Values estimated by a neural network (not calculations)

[ML-r²SCAN with HSE06 band edges] Pt5Ga3 on c-BN(110) (remark: this method failed a lab check): electron Schottky barrier = 2.72 eV